According to ML-r²SCAN+rVV10, CF3OSr(1 1 1) surface in No. 14 has a valence band maximum below the vacuum level of 7.39 eV.

According to ML-r²SCAN+rVV10, ErNaO6Ti2(1 2 0) surface in No. 31 (remark: 4f levels left out) has a valence band maximum below the vacuum level of 6.71 eV.

According to ML-r²SCAN, the (001) surface of ZnAl(HPO4)(PO4)·2H2O in P21 has a valence band maximum below the vacuum level of 7.91 eV.

According to ML-r²SCAN, Ag8AlBi7I40K8(1 1 2) surface in No. 2 has a valence band maximum below the vacuum level of 5.96 eV.

According to ML-r²SCAN+rVV10, Li3P2Sc(0 0 1) surface in No. 64 has a valence band maximum below the vacuum level of 3.66 eV.

At the ML-r²SCAN level, GeSe2(1 1 0) surface in No. 122 shows a valence band maximum below the vacuum level of 6.00 eV.

According to ML-r²SCAN, MoO4Sn(0 1 0) surface in No. 62 has a valence band maximum below the vacuum level of 6.48 eV.

According to ML-r²SCAN, BeH4NO4P(1 0 0) surface in No. 33 has a valence band maximum below the vacuum level of 6.40 eV.

At the ML-r²SCAN+rVV10 level, the (11-20) surface of AlRhO3 in R3c shows a valence band maximum below the vacuum level of 5.92 eV.

At the ML-r²SCAN+rVV10 level, the (111) surface of NaGeNbO5 in C2/c shows a valence band maximum below the vacuum level of 6.63 eV.

According to ML-r²SCAN+rVV10, the (1-11) surface of RhN3F2 in P-1 has a valence band maximum below the vacuum level of 6.37 eV.

At the ML-r²SCAN level, AgHfLaSe4(1 1 0) surface in No. 91 shows a valence band maximum below the vacuum level of 5.51 eV.

According to ML-r²SCAN, Cs3ErO3(1 1 1) surface in No. 12 (remark: 4f levels left out) has a valence band maximum below the vacuum level of 2.34 eV.

At the ML-r²SCAN+rVV10 level, B2O5Si(1 0 0) surface in No. 4 shows a valence band maximum below the vacuum level of 8.55 eV.

At the ML-r²SCAN+rVV10 level, the (100) surface of Ag8SiS6 in Pna21 shows a valence band maximum below the vacuum level of 5.56 eV.

At the ML-r²SCAN level, AlCs3Dy3O12Ti3(0 0 1) surface in No. 18 (remark: 4f levels left out) shows a valence band maximum below the vacuum level of 1.48 eV.

According to ML-r²SCAN, the (100) surface of TlAl2AsSe2 in I-4m2 has a valence band maximum below the vacuum level of 5.56 eV.

At the ML-r²SCAN level, Be3Li4O5(1 0 0) surface in No. 5 shows a valence band maximum below the vacuum level of 4.78 eV.

According to ML-r²SCAN, CaGe2O7Sr2(1 0 3) surface in No. 113 has a valence band maximum below the vacuum level of 5.77 eV.

According to ML-r²SCAN, LiO8P3(1 0 1) surface in No. 14 has a valence band maximum below the vacuum level of 8.14 eV.

According to ML-r²SCAN, Au2O3Te(0 1 1) surface in No. 19 has a valence band maximum below the vacuum level of 5.79 eV.

According to ML-r²SCAN+rVV10, Ag2GeS2Te(1 0 1) surface in No. 44 has a valence band maximum below the vacuum level of 5.51 eV.

At the ML-r²SCAN level, MgO3Zn2(0 1 0) surface in No. 44 shows a valence band maximum below the vacuum level of 6.19 eV.

At the ML-r²SCAN level, Cs2S3(1 1 0) surface in No. 36 shows a valence band maximum below the vacuum level of 3.51 eV.

At the ML-r²SCAN level, BaO4Yb(0 0 1) surface in No. 18 shows a valence band maximum below the vacuum level of 4.09 eV.

At the ML-r²SCAN+rVV10 level, BrCl4NaPa(1 0 0) surface in No. 12 shows a valence band maximum below the vacuum level of 5.06 eV.

According to ML-r²SCAN, GeO21Ta8(1 0 0) surface in No. 13 has a valence band maximum below the vacuum level of 6.85 eV.

At the ML-r²SCAN+rVV10 level, the (11-21) surface of As2PdSe3S in P3 shows a valence band maximum below the vacuum level of 5.39 eV.

At the ML-r²SCAN level, the (001) surface of Ba5(YO3)3Cl in C2221 shows a valence band maximum below the vacuum level of 3.97 eV.

According to ML-r²SCAN+rVV10, Cs3Dy4FrSe8(10-11) surface in No. 166 (remark: 4f levels left out) has a valence band maximum below the vacuum level of 4.08 eV.

At the ML-r²SCAN level, N6P3Ti(0 0 1) surface in No. 14 shows a valence band maximum below the vacuum level of 5.14 eV.

According to ML-r²SCAN, AsCsS6Te(0 1 1) surface in No. 74 has a valence band maximum below the vacuum level of 4.94 eV.